Calculated results with some random noise added

{"compound": "monoclinic HfO2", "space_group": "P21/c", "system": "Lu-on-Hf substitution directly beside substitutional Ti on the Hf site", "method": "approximate HSE06", "defect-pair binding energy for Lu_Hf(0) + Ti_Hf(0) → Lu_Hf–Ti_Hf(0) [eV]": 0.15}
{"compound": "3C-SiC", "space_group": "F-43m", "system": "N-on-C substitution with interstitial H as its nearest neighbour", "method": "approximate HSE06", "neutral binding energy [eV]": 1.96}
{"compound": "monoclinic ZrO2", "space_group": "P21/c", "system": "Ti replacing a Zr atom beside C on the O site", "method": "approximate HSE06", "complex binding energy for total charge +2 [eV]": 1.86}
{"compound": "sapphire (Al2O3)", "system": "Hf substituting for Al adjacent to the La-on-Al substitution", "method": "approximate HSE06", "binding energy of the complex formed via Hf_Al(-1) + La_Al(0) → Hf_Al–La_Al(-1) [eV]": -0.06}
{"compound": "zinc-blende ZnS", "system": "complex of Na at a Zn site and a Zn vacancy", "method": "approximate HSE06", "remark": "Na_Zn–v_Zn can rearrange into a lower defect", "energy gain upon Na_Zn(-1) + v_Zn(0) → Na_Zn–v_Zn(-1) [eV]": 1.01}
{"compound": "beta-Ga2O3", "system": "Fe at a site normally held by Ga as a nearest neighbour of one Be atom in place of a host Ga atom", "method": "approximate HSE06", "association energy for Be_Ga(-1) + Fe_Ga(0) → Be_Ga–Fe_Ga(-1) [eV]": -0.09}
{"compound": "diamond-cubic Ge", "system": "complex of an Al_Ge substitution and a Sb_Ge substitution", "method": "approximate HSE06", "charge-neutral pair binding energy [eV]": 0.88}
{"compound": "cubic CaF2", "system": "Na in place of one Ca atom next to interstitial H", "method": "approximate HSE06", "binding energy (positive if they attract) (Na_Ca(-1) + H_i(-1) → Na_Ca–H_i(-2)) [eV]": -0.08}
{"compound": "Si-I", "system": "substitutional Bi on the Si site in the first coordination shell of a single Ga atom replacing Si", "method": "approximate HSE06", "binding energy (positive if they attract) (between neutral defects) [eV]": 1.96}
{"compound": "2H-AlN", "system": "1NN complex of a single H interstitial with a single Zn atom replacing Al", "method": "approximate HSE06", "binding energy (positive if they attract) (between neutral defects) [eV]": 4.15}
{"compound": "wurtzite GaN", "system": "Ca_Ga-V_Ga complex", "method": "approximate HSE06", "remark": "Ca_Ga–v_Ga(-4) may not be converged; Ca_Ga–v_Ga can rearrange into a lower defect", "binding energy of the -4 complex [eV]": -0.82}
{"compound": "zinc-blende AlAs", "space_group": "F-43m", "system": "O_As-V_As pair", "method": "approximate HSE06", "remark": "the host may rearrange around O_As–v_As(+2); O_As–v_As can rearrange into a lower defect", "binding energy associated with O_As(+1) + v_As(+1) → O_As–v_As(+2) [eV]": 0.44}
{"compound": "bulk 2H-WS2", "system": "1NN complex of the Nb_W substitutional defect with an empty S lattice site", "method": "approximate HSE06", "binding energy, neutral complex from neutral partners [eV]": 0.23}
{"compound": "bixbyite Y2O3", "system": "substitutional Hf on the Y site as a nearest neighbour of N occupying one O site", "method": "approximate HSE06", "remark": "Hf_Y–N_O(+5) may not be converged", "stabilization energy of the pair in Hf_Y(+1) + N_O(+4) → Hf_Y–N_O(+5) [eV]": -1.01}
{"compound": "rutile SnO2", "system": "vacancy on the tin site beside a vacancy on the oxygen site", "method": "approximate HSE06", "remark": "the host may rearrange around v_O–v_Sn(+1); v_O–v_Sn can rearrange into a lower defect; the host may rearrange around v_Sn(-1); v_Sn can rearrange into a lower defect", "binding energy (positive if they attract) (v_O(+2) + v_Sn(-1) → v_O–v_Sn(+1)) [eV]": 3.26}
{"compound": "tetragonal SrTiO3", "space_group": "I4/mcm", "system": "V_Sr vacancy next to a missing strontium atom", "method": "approximate HSE06", "remark": "sensitive to the host's soft mode; the perfect host can distort, which the reference lacks; the host may rearrange around v_Sr–v_Sr(0); the host may rearrange around v_Sr(0)", "E_B (neutral) [eV]": 0.81}